Surrogate-model predictions

film of AlB2-type YbSi2(10-11) on tetragonal Hf5Te4(110) by estimated r2SCAN+rVV10 => work of separation 1.09 J/m²
film of trigonal Ni2In3(10-10) on FeB-type ZrGe(010) by estimated r2SCAN+rVV10 => work of separation 2.45 J/m²
film of face-centered cubic Ni(110) on orthorhombic Ti9Se2(010) by estimated r2SCAN+rVV10 => work of separation 3.58 J/m²
film of trigonal ZrTe2(0001) on rhombohedral Sb2TeSe2(0001) by estimated r2SCAN+rVV10 (remark: this method failed a lab check: work of separation) => work of separation 0.33 J/m²